Machine-learning estimates, not calculations

According to ML-estimated r2SCAN+rVV10, a face-centered cubic Al(110)/orthorhombic OsP2(001) stack (remark: this method failed a lab check: work of separation) has an interfacial work of separation of 2.6 J/m^2. According to ML-estimated r2SCAN+rVV10, Pm-3m ScPd3(111) on P212121 Rb2S5(001) (remark: this method failed a lab check: work of separation) has an interfacial work of separation of 1.5 J/m^2. At the ML-estimated r2SCAN+rVV10 level, MoC(10−10) with a Ni(001) overlayer (remark: this method has passed no lab check, and failed one on pairs that react) shows an interfacial work of separation of 4.9 J/m^2. At the ML-estimated r2SCAN+rVV10 level, an orthorhombic CuSe2(101)/rhombohedral LiCoO2(10-14) stack (remark: this method failed a lab check: work of separation) shows an interfacial work of separation of 1 J/m^2. At the ML-estimated r2SCAN+rVV10 level, a hexagonal NiSb(0001)/cubic SrHg(100) stack shows an interfacial work of separation of 2.2 J/m^2. At the ML-estimated r2SCAN+rVV10 level, a tetragonal Ba2PbO4(110)/rhombohedral RbTmO2(0001) stack shows an interfacial work of separation of 0.4 J/m^2. According to ML-estimated r2SCAN+rVV10, a rock-salt ThGe(100)/hexagonal NiSb(10-11) stack has an interfacial work of separation of 2.3 J/m^2. At the ML-estimated r2SCAN+rVV10 level, a cubic CoSi(100)/tetragonal BaO2(001) stack (remark: this method failed a lab check: work of separation) shows an interfacial work of separation of 2 J/m^2. At the ML-estimated r2SCAN+rVV10 level, an orthorhombic Pd3Te2(110)/rhombohedral RbDyO2(10-14) stack (remark: this method failed a lab check: work of separation) shows an interfacial work of separation of 0.9 J/m^2. According to ML-estimated r2SCAN+rVV10, an orthorhombic K2S3(010)/tetragonal SrMoO4(112) stack has an interfacial work of separation of 0.9 J/m^2. At the ML-estimated r2SCAN+rVV10 level, a hexagonal La(0001)/tetragonal TiAl3(001) stack shows an interfacial work of separation of 2.5 J/m^2. According to ML-estimated r2SCAN+rVV10, a fcc Cu(100)/cubic ScPt3(100) stack has an interfacial work of separation of 3.6 J/m^2. At the ML-estimated r2SCAN+rVV10 level, Fm-3m NaI(110) on R-3m RbNdSe2(10-14) shows an interfacial work of separation of 0.4 J/m^2. According to ML-estimated r2SCAN+rVV10, a tetragonal NbRu(110)/β-Ta2N(11-2-1) stack has an interfacial work of separation of 4.6 J/m^2. At the ML-estimated r2SCAN+rVV10 level, a hexagonal Ru(10-10)/tetragonal Hf3Ge(100) stack shows an interfacial work of separation of 5 J/m^2. At the ML-estimated r2SCAN+rVV10 level, a cubic Co2MnSi(110)/tetragonal Sr2ZnN2(001) stack (remark: this method failed a lab check: work of separation) shows an interfacial work of separation of 1.1 J/m^2. At the ML-estimated r2SCAN+rVV10 level, a cubic Ir(111)/rhombohedral Te4O9(0001) stack (remark: this method failed a lab check: work of separation) shows an interfacial work of separation of 1.3 J/m^2. At the ML-estimated r2SCAN+rVV10 level, P63/mmc Mg(0001) on I4/mcm V5Si3(101) shows an interfacial work of separation of 2.2 J/m^2. At the ML-estimated r2SCAN+rVV10 level, a CaF2-type NiSi2(111)/tetragonal CaMoO4(112) stack (remark: this method failed a lab check: work of separation) shows an interfacial work of separation of 0.8 J/m^2. According to ML-estimated r2SCAN+rVV10, a cubic CdSe(100)/proustite Ag3AsS3(11-20) stack has an interfacial work of separation of 0.7 J/m^2. According to ML-estimated r2SCAN+rVV10, a hexagonal Hf(10-11)/cubic MgPd(110) stack has an interfacial work of separation of 3.1 J/m^2. At the ML-estimated r2SCAN+rVV10 level, Pt3Sn(111) on Al-ended Ti2AlC(0001) (211 MAX structure) (remark: this method has passed no lab check, and failed one on pairs that react) shows an interfacial work of separation of 3.8 J/m^2. At the ML-estimated r2SCAN+rVV10 level, Pm-3m LaPb3(110) on I-42d AgGaTe2(110) (remark: this method failed a lab check: work of separation) shows an interfacial work of separation of 1 J/m^2. At the ML-estimated r2SCAN+rVV10 level, an orthorhombic BaPd(010)/tetragonal CrO2(101) stack shows an interfacial work of separation of 2.3 J/m^2. According to ML-estimated r2SCAN+rVV10, a cubic SrPd2(111)/tetragonal Cu2HgGeS4(103) stack (remark: this method failed a lab check: work of separation) has an interfacial work of separation of 1.9 J/m^2. According to ML-estimated r2SCAN+rVV10, a cubic MgAu(100)/orthorhombic Nb3B4(001) stack has an interfacial work of separation of 3.6 J/m^2. According to ML-estimated r2SCAN+rVV10, P4132 Mo3Al2C(110) on P4132 Ta3Al2C(110) has an interfacial work of separation of 5.8 J/m^2. At the ML-estimated r2SCAN+rVV10 level, a cubic V3Ge(111)/1T-PtTe2(0001) stack shows an interfacial work of separation of 2.6 J/m^2. According to ML-estimated r2SCAN+rVV10, a face-centered cubic Al(100)/hexagonal AuSn(0001) stack has an interfacial work of separation of 2.4 J/m^2. At the ML-estimated r2SCAN+rVV10 level, a cubic RuAl(110)/face-centered cubic Pb(100) stack shows an interfacial work of separation of 2.2 J/m^2. According to ML-estimated r2SCAN+rVV10, a cubic NbO(110)/B1 TbTe(100) stack has an interfacial work of separation of 1.4 J/m^2. At the ML-estimated r2SCAN+rVV10 level, an orthorhombic Ni2Si(001)/B3 AlSb(110) stack (remark: this method failed a lab check: work of separation) shows an interfacial work of separation of 2.1 J/m^2.